{"formula": "tetragonal CrFe2CuN", "sg": "P4/mmm", "xc": "ML-r2SCAN", "ωp [eV]": 2.97}
{"formula": "LaCu3", "sg": "Pmm2", "xc": "ML-r2SCAN", "ωp [eV]": 3.95}
{"formula": "Hf8Ni22MoRu2", "sg": "P-3m1", "xc": "ML-r2SCAN", "ωp [eV]": 2.06}
{"formula": "orthorhombic WMo2MnB4", "sg": "Imm2", "xc": "ML-r2SCAN", "ωp [eV]": 4.19}
{"formula": "tetragonal Li2CuSb2", "sg": "I41/amd", "xc": "ML-r2SCAN", "ωp [eV]": 4.44}
{"formula": "tetragonal Pt2MnSi", "sg": "I4/mmm", "xc": "ML-r2SCAN", "ωp [eV]": 4.87}
{"formula": "rhombohedral Ba6SrCa8", "sg": "R-3", "xc": "ML-r2SCAN", "ωp [eV]": 1.29}
{"formula": "hexagonal Al4Ag7Pt6Rh2W3", "sg": "P-62m", "xc": "ML-r2SCAN", "ωp [eV]": 3.48}